Surrogate-model predictions (not simulated directly)

[ML-DFT-r2SCAN] CuAu2Mg7 (space group I4/mmm, #139): interband ε2 (1.25 eV) = 20.9
[ML-r2SCAN+rVV10] Y6SnAs2Se3 (space group C2/m): interband ε2 (1.25 eV) = 4.75